Estimates, from a fitted model

# ML-estimated enthalpy of formation ΔH_f [eV/at.]; ML-estimated coefficient of thermal conductivity [W/(cm K)]; ML-estimated fusion temperature [K]; ML-estimated incompressibility [GPa]; ML-estimated Debye temperature θ_D [K]
CuP = -0.13 0.18 980 99 346
Pnma BaTcO3 = -2.5 0.050 2100 151 435
NaLi3PbO4 = -1.7 0.025 1200 67 409
KCuI3 = -0.8 0.0046 630 14.0 116
R-3m Nb3V4 = -0.06 0.16 2000 173 311
Nb2Ni2H4O9 = -1.9 0.025 1300 112 499
CoGa2.53Zn0.47 = -0.28 0.12 1100 107 372
Nb1.8Fe1.2 = -0.08 0.10 1800 208 396